Estimated by a model fitted to DFT

Compound  Symmetry  System  Functional  Result
monoclinic HfO2  P2_1/c  pair made of a Nb-on-Hf substitution and a F-on-O substitution  ML-HSE06  binding energy (positive if they attract) (Fermi level at the host's own trapped hole's level) -0.31 eV
InGaZnO4  P2/m  pair made of a vacancy on the In sublattice and a Sc-on-Zn substitution, alloy in an ordered configuration  ML-HSE06  binding energy (positive if they attract) (Sc_Zn(+1) + v_In(-2) → Sc_Zn–v_In(-1)) 0.79 eV
alpha-Al2O3  R-3c  Ga on Al's site next to interstitial Co  surrogate HSE06  binding energy (positive if they attract) (Fermi level at the valence band's top) -0.02 eV
ordered Hf0.5Zr0.5O2  Pc  pair made of a Mn interstitial defect and a S-on-O substitution, alloy in an ordered configuration  ML-estimated HSE06  binding energy (positive if they attract) (S_O(+4) + Mn_i(+4) → S_O–Mn_i(+8)) -1.98 eV
β-Ga2O3  C2/m  B on Ga's site next to Zr on Ga's site  ML-predicted HSE06  binding energy (positive if they attract) (between neutral defects) 0.19 eV
GaP  -  pair made of a Mg-on-Ga substitution and an In-on-Ga substitution  estimated HSE06  binding energy (positive if they attract) (Fermi level at the conduction band's bottom) 0 eV
GaAs  -  pair made of a Ti-on-Ga substitution and a Se-on-As substitution  surrogate HSE06  binding energy (positive if they attract) (Fermi level at the valence band's top) -0.37 eV
alpha-quartz SiO2  -  pair made of a Li interstitial defect and a F interstitial defect  surrogate HSE06  binding energy (positive if they attract) (Fermi level at the valence band's top) -0.67 eV